Estimates, from a fitted model

Table. ML-estimated indentation hardness [HV].
AgPSe | 180
Zr0.13Ta0.87B2 | 2700
Y0.97Gd0.03FeCuSi2 | 755
Ta11Ge8 | 900
S9Si2Tl2 | 120
TeMo3 (Pm-3n) | 701
MgCoSi | 754
Li3B | 190
GdAg3Se2S | 120
SrGdCuO3 | 529
Ir2C (#194) | 1300
Au3Mn | 180
Cr5SiB2 | 1600
YbZn2Bi2 | 170
Zr0.4Nb0.6Si | 1400
Ni3Ru | 160